- cubic LaSn3(100)/tetragonal BaSe3(001) Schottky contact: ML-r2SCAN+rVV10 with HSE06 band edges (remark: this method failed a lab check) Ec − EF at the interface 0.46 eV
- cubic ZrC(100)/zinc-blende AlSb(110) Schottky contact: ML-r2SCAN+rVV10 with HSE06 band edges (remark: this method failed a lab check) Ec − EF at the interface 1.06 eV
- hexagonal Ru(0001)/orthorhombic BaPdS2(110) Schottky contact: ML-r2SCAN+rVV10 with HSE06 band edges (remark: this method failed a lab check) Ec − EF at the interface -0.04 eV
- rock-salt NdS(100)/tetragonal SnO(001) Schottky contact: ML-r2SCAN+rVV10 with HSE06 band edges (remark: this method failed a lab check; 4f levels left out) Ec − EF at the interface -0.34 eV
- tetragonal TaO2(100)/tetragonal PbClF(001) Schottky contact, coincidence cell 2: ML-r2SCAN+rVV10 with HSE06 band edges (remark: this method failed a lab check) Ec − EF at the interface 0.35 eV
- I4/mmm NbPd3(112) on P-1 HfZrO4(101) [baddeleyite (-101)]: ML-r2SCAN+rVV10 with HSE06 band edges (remark: this method failed a lab check) Ec − EF at the interface 1.65 eV
- Fm-3m ScAs(100) on P-4m2 InGaAs2(100) [zincblende (110)], fit 4: ML-r2SCAN+rVV10 with HSE06 band edges (remark: this method failed a lab check) Ec − EF at the interface 0.16 eV
- P63/mmc Ti3Al(0001) on P-4m2 AlGaAs2(100) [zincblende (110)]: ML-r2SCAN+rVV10 with HSE06 band edges (remark: this method failed a lab check) Ec − EF at the interface 0.63 eV
- TaN(11-20) [P-62m]/tetragonal Sr3SiO5(110) Schottky contact: ML-r2SCAN+rVV10 with HSE06 band edges (remark: this method failed a lab check) Ec − EF at the interface 3.60 eV
- Fm-3m Cu(100) on Ia-3 AgSbF6(110): ML-r2SCAN+rVV10 with HSE06 band edges (remark: this method failed a lab check) Ec − EF at the interface 1.09 eV
- P-3m1 TiTe2(0001) on P4/nmm PrOBr(001): ML-r2SCAN+rVV10 with HSE06 band edges (remark: this method failed a lab check; 4f levels left out) Ec − EF at the interface 2.67 eV
- Fm-3m PtIn2(111) on Fm-3m SrO(100): ML-r2SCAN+rVV10 with HSE06 band edges (remark: this method failed a lab check) Ec − EF at the interface 1.92 eV
- cubic TiN(100)/monoclinic ZrS3(001) Schottky contact: ML-r2SCAN+rVV10 with HSE06 band edges (remark: this method failed a lab check) Ec − EF at the interface 0.28 eV
- cubic Sc3InN(111)/perovskite LaRhO3(110) Schottky contact: ML-r2SCAN+rVV10 with HSE06 band edges (remark: this method failed a lab check) Ec − EF at the interface 0.68 eV
- tetragonal Ni3P(110)/tetragonal CdSiAs2(110) Schottky contact: ML-r2SCAN+rVV10 with HSE06 band edges (remark: this method failed a lab check) Ec − EF at the interface 0.77 eV
- cubic TiN(100)/tetragonal AgTaF6(102) Schottky contact: ML-r2SCAN+rVV10 with HSE06 band edges (remark: this method failed a lab check) Ec − EF at the interface 1.50 eV
- antiperovskite Ti3InN(110)/wurtzite-derived Mg2PN3(100) Schottky contact: ML-r2SCAN+rVV10 with HSE06 band edges (remark: this method failed a lab check) Ec − EF at the interface 2.44 eV
- rhombohedral NiS(02-21)/PbFCl-type LaSF(001) Schottky contact: ML-r2SCAN+rVV10 with HSE06 band edges (remark: this method failed a lab check) Ec − EF at the interface 0.27 eV
- Cmcm ScSi(010) on Pm-3m KTaO3(110): ML-r2SCAN+rVV10 with HSE06 band edges (remark: this method failed a lab check) Ec − EF at the interface -0.24 eV
- Pbcn Mo2C(010) on P3121 Se(10-10): ML-r2SCAN+rVV10 with HSE06 band edges (remark: this method failed a lab check) Ec − EF at the interface 1.15 eV
- A15 Nb3Au(100)/cubic ZnSe(111)B Schottky contact, coincidence cell 3: ML-r2SCAN+rVV10 with HSE06 band edges (remark: this method failed a lab check) Ec − EF at the interface 1.03 eV
- hexagonal Ti2InN(0001)/tetragonal GeO2(100) Schottky contact, coincidence cell 2: ML-r2SCAN+rVV10 with HSE06 band edges (remark: this method failed a lab check) Ec − EF at the interface -0.20 eV
- hexagonal MoC(10-10)/tetragonal InGaAs2(100) [zincblende (110)] Schottky contact, coincidence cell 4: ML-r2SCAN+rVV10 with HSE06 band edges (remark: this method failed a lab check) Ec − EF at the interface -0.31 eV
- tetragonal TaO2(110)/tetragonal MgF2(110) Schottky contact: ML-r2SCAN+rVV10 with HSE06 band edges (remark: this method failed a lab check) Ec − EF at the interface 2.29 eV
- hexagonal Ru(10-11)/cubic YNiBi(110) Schottky contact: ML-r2SCAN+rVV10 with HSE06 band edges (remark: this method failed a lab check) Ec − EF at the interface 0.12 eV
- Fm-3m Cu(100) on P-3m1 CaZn2As2(0001): ML-r2SCAN+rVV10 with HSE06 band edges (remark: this method failed a lab check) Ec − EF at the interface 0.79 eV
- Fm-3m Al(100) on R-3m SrCN2(01-12): ML-r2SCAN+rVV10 with HSE06 band edges (remark: this method failed a lab check) Ec − EF at the interface 1.39 eV
- hexagonal C(0001)/tetragonal CdSnP2(101) Schottky contact: ML-r2SCAN+rVV10 with HSE06 band edges (remark: this method failed a lab check) Ec − EF at the interface 0.53 eV
- bcc Ta(110)/cubic CoAl2O4(110) Schottky contact: ML-r2SCAN+rVV10 with HSE06 band edges (remark: this method failed a lab check) Ec − EF at the interface 2.49 eV
- hcp Lu(10-11)/tetragonal TeO2(110) Schottky contact: ML-r2SCAN+rVV10 with HSE06 band edges (remark: this method failed a lab check) Ec − EF at the interface 1.36 eV
- fcc Au(100)/tetragonal Ba4As2O(001) Schottky contact: ML-r2SCAN+rVV10 with HSE06 band edges (remark: this method failed a lab check) Ec − EF at the interface 0.47 eV
- monoclinic Pt3Si(110)/cubic CdS(110) Schottky contact: ML-r2SCAN+rVV10 with HSE06 band edges (remark: this method failed a lab check) Ec − EF at the interface 0.30 eV